Machine-learning estimates, not calculations

| formula | case | functional | pair binding energy for Mo_C^{0} + O_i^{0} -> (Mo_C–O_i)^{0} (positive means attraction) [eV] |
|---|---|---|---|
| 4H-SiC | defect pair of oxygen in an interstitial position and a molybdenum substitutional on carbon | ML-HSE06 | 1.82 |